Estimates, from a fitted model

# ML-estimated Debye temperature [kelvins]; ML-estimated highest optical mode frequency [cm⁻¹]; ML-estimated formation enthalpy [eV/atom]; ML-estimated thermal conductivity [W/(m K)]
TaCdSe2 (tantalum cadmium selenide): 180, 250, -0.75, 5.7
Li3Zn2SbS6: 310, 440, -1.00, 2.22
Ta5As2Ge: 320, 300, -0.51, 7.9
LaBS2O: 290, 1300, -2.24, 2.01
Fe(AsS2)2: 250, 410, -0.31, 2.13
intermetallic La3Sn11Ir3: 240, 200, -0.63, 9.4
Cs2Sn5Tl3Ag6F27: 190, 540, -2.17, 0.484
YRh3B0.3C0.7: 360, 630, -0.64, 11.2
CaCo3B2 (calcium cobalt boride): 590, 610, -0.33, 15.8
intermetallic Rb4Gd11 (space group Fm-3m, cubic): 120, 120, 0.07, 3.98
SrAl0.84Ga0.16Ge (strontium aluminum gallium germanide): 270, 370, -0.55, 10.6
intermetallic Ta2Ti2Ga4Ir: 310, 320, -0.54, 5.1
intermetallic Hf6NiBi2 (space group P-62m, hexagonal): 240, 210, -0.42, 11.2
VCoCuSi (vanadium cobalt copper silicide): 380, 330, -0.33, 13.8
SMn2As2: 290, 320, -0.48, 4.90
Na2Sn2Sb2O (space group I4/mmm, tetragonal): 180, 420, -0.66, 1.90
AlI2Nb5: 250, 390, -0.34, 7.3
Rh0.2Ir0.8Te1.63 (rhodium iridium telluride): 220, 210, -0.32, 7.8
intermetallic ScNi2Ir: 360, 260, -0.52, 38.3
Nb3O (niobium oxide): 400, 490, -1.08, 16.9
IrB2 (iridium boride): 420, 840, -0.17, 38.6
CeGa2Co3: 380, 300, -0.42, 11.8
CaRu1.99Ta0.01O6 (calcium ruthenium tantalum oxide): 380, 660, -1.57, 7.3
Pr3O4: 350, 410, -3.73, 3.94
LaGeAuSe4 (space group P21/c): 190, 280, -0.96, 0.65
SrGa0.5Al0.5Ge (strontium gallium aluminum germanide): 280, 340, -0.56, 11.9
LaGa2Pt3: 290, 230, -0.91, 27.9
Fe2.64Ge0.9Si0.1Te2: 220, 350, -0.17, 4.08
O4Se4: 190, 680, -0.55, 3.74
Ga7Ti3: 420, 290, -0.44, 23.8
SrSnAs2 (strontium tin arsenide) (space group I-42d, tetragonal): 220, 230, -0.66, 1.92
ZrAs1.3Sb0.1Se0.5: 350, 260, -1.11, 2.97